ML-hybrid DFT (HSE06) predicts that BaIn2Si2O8 (space group P-3, no. 147) has a predicted band gap of 4.88 eV.
ML-r²SCAN+rVV10 predicts that 1L TiS3/TaSe2 has an unrelaxed work of separation W_sep of 0.29 J m-2.